{"compound": "Pd3Rh2", "space_group": "R-3m", "method": "ML-r2SCAN meta-GGA", "interband part of Im ε(ω) at a photon energy of 5 eV": 4.09}
{"compound": "SbGa2Sn4", "space_group": "Cmmm", "method": "ML-r2SCAN meta-GGA", "elastic tensor component C13 [GPa]": 38}